# A fitted model's guesses for real and hypothetical materials

[ML-r2SCAN+U] ScFeCa2O5 [Pnma, no. 62]: effective mass of holes = 1.6 m0